# Surrogate-model predictions for real and hypothetical materials

Within ML-DFT (r2SCAN), Cd₂NiAl (space group No. 123) is found to have a minimum principal-axis bare plasma energy ħω_p,min of 5.84 eV.
BaPd₂Ga₃ (space group No. 63) was studied in ML-DFT (r2SCAN), where its minimum principal-axis bare plasma energy ħω_p,min equals 3.29 eV.
Within ML-DFT (r2SCAN), ScWMoB6 (space group R3m) is found to have a minimum principal-axis bare plasma energy ħω_p,min of 4.35 eV.
Within ML-DFT (r2SCAN), Ba3Ag5Ir5Ru5Au2 (space group I4mm) is found to have a minimum principal-axis bare plasma energy ħω_p,min of 1.12 eV.
Within ML-DFT (r2SCAN), Y₆Al₅Ni₁₄Au₅ (space group No. 47) is found to have a minimum principal-axis bare plasma energy ħω_p,min of 2.27 eV.
Within ML-DFT (r2SCAN), Y₅Bi₂Si (space group No. 6) is found to have a minimum principal-axis bare plasma energy ħω_p,min of 1.30 eV.
Within ML-DFT (r2SCAN), RuMgAl₂Si₂ (space group No. 164) is found to have a minimum principal-axis bare plasma energy ħω_p,min of 3.56 eV.
Ca₂NiGa₇ (space group No. 115) was studied in ML-DFT (r2SCAN), where its minimum principal-axis bare plasma energy ħω_p,min equals 3.20 eV.
DyMg₄₄Zr₃Sb₃Ir₃ (space group No. 8) was studied in ML-DFT (r2SCAN), where its minimum principal-axis bare plasma energy ħω_p,min equals 2.18 eV.
Within ML-DFT (r2SCAN), La₂Rh₃AgGe₄ (space group No. 115) is found to have a minimum principal-axis bare plasma energy ħω_p,min of 2.34 eV.
Within ML-DFT (r2SCAN), Ag₂Au₇B₂ (space group No. 71) is found to have a minimum principal-axis bare plasma energy ħω_p,min of 4.89 eV.
Within ML-DFT (r2SCAN), FeCoAsN (space group No. 5) is found to have a minimum principal-axis bare plasma energy ħω_p,min of 1.46 eV.
Ba2Au3Co4Bi (space group R-3m) was studied in ML-DFT (r2SCAN), where its minimum principal-axis bare plasma energy ħω_p,min equals 1.37 eV.
Ba₂Pt₃AlGa₄ (space group No. 6) was studied in ML-DFT (r2SCAN), where its minimum principal-axis bare plasma energy ħω_p,min equals 2.42 eV.
Y₃Rh₂Ge₃ (space group No. 63) was studied in ML-DFT (r2SCAN), where its minimum principal-axis bare plasma energy ħω_p,min equals 2.11 eV.
Fe₂HfSn (space group No. 194) was studied in ML-DFT (r2SCAN), where its minimum principal-axis bare plasma energy ħω_p,min equals 2.41 eV.
MgPd4Te (space group Amm2) was studied in ML-DFT (r2SCAN), where its minimum principal-axis bare plasma energy ħω_p,min equals 3.71 eV.
Within ML-DFT (r2SCAN), ScMo (space group No. 65) is found to have a minimum principal-axis bare plasma energy ħω_p,min of 3.40 eV.
Bi₈P₃Se₅ (space group No. 166) was studied in ML-DFT (r2SCAN), where its minimum principal-axis bare plasma energy ħω_p,min equals 3.19 eV.
Within ML-DFT (r2SCAN), TaNbMoPd (space group No. 99) is found to have a minimum principal-axis bare plasma energy ħω_p,min of 4.41 eV.
V₄Zn (space group No. 69) was studied in ML-DFT (r2SCAN), where its minimum principal-axis bare plasma energy ħω_p,min equals 3.39 eV.
Ca₂ZrNbSb₄ (space group No. 10) was studied in ML-DFT (r2SCAN), where its minimum principal-axis bare plasma energy ħω_p,min equals 2.10 eV.
Y₁₀InCu₁₆Ge₆ (space group No. 189) was studied in ML-DFT (r2SCAN), where its minimum principal-axis bare plasma energy ħω_p,min equals 2.07 eV.
Within ML-DFT (r2SCAN), Y₂Pd₄Ga₃P (space group No. 99) is found to have a minimum principal-axis bare plasma energy ħω_p,min of 3.66 eV.